Predictions of a model fitted to DFT:

## Rh2Pt5Ru3Pd5Zn [Pmc21]
ML-r2SCAN results
magnetization: 0.039 T

## Al4MnTa [P4/mmm]
ML-r2SCAN results
magnetization: 0.049 T

## FeNi2Na2As [Pnma]
ML-PBEsol results
magnetization: 0.002 T

## NiK2Cs4Si2O8 [P-1]
ML-r2SCAN results
magnetization: 0.042 T

## Nb2CuAl3 [P63/mmc]
ML-r2SCAN results
magnetization: 0.028 T

## MnSn3Te4 [P-43m]
ML-r2SCAN+rVV10 results
magnetization: 0.011 T

## V3Si3As2 [R32]
ML-r2SCAN results
magnetization: 0.029 T

## Cr3Cu2Ag4O12 [I422]
ML-r2SCAN results
magnetization: 0.023 T